Machine-learning estimates, not calculations

Within surrogate r2SCAN+rVV10, Gd2BiO2(101) [I4/mmm] covered by Nb3Al2C(110) [P4132] is found to have a work of separation (WoS) of 1.9 J/m^2.
Within surrogate r2SCAN+rVV10, Fm-3m Ag(100) on P-6m2 ZrTe(10-10) is found to have a work of separation (WoS) of 1 J/m^2.
Pnma ZrPtGe(100) on I4/mmm Hf3Te2(001) was studied in surrogate r2SCAN+rVV10, where its work of separation (WoS) equals 1.6 J/m^2.
Within surrogate r2SCAN+rVV10, Nb3B4(101) [Immm] covered by zirconium carbide (100) [Fm-3m] is found to have a work of separation (WoS) of 3 J/m^2.
Fm-3m Pt(110) on P21/m PbTi3O7(100) was studied in surrogate r2SCAN+rVV10 (remark: this method failed a lab check: work of separation), where its work of separation (WoS) equals 1.1 J/m^2.
Within surrogate r2SCAN+rVV10, P63/mmc Cr2AlC(0001) on R-3 SbI3(0001) (remark: this method failed a lab check: work of separation) is found to have a work of separation (WoS) of 1.5 J/m^2.
Within surrogate r2SCAN+rVV10, F-43m CdTe(111)B on P-3m1 Hf2N2S(0001) is found to have a work of separation (WoS) of 0.5 J/m^2.
Within surrogate r2SCAN+rVV10, niobium tetratelluride (100) [P4/mcc] covered by TiW(110) [Fd-3m] [bcc (110)] is found to have a work of separation (WoS) of 2.3 J/m^2.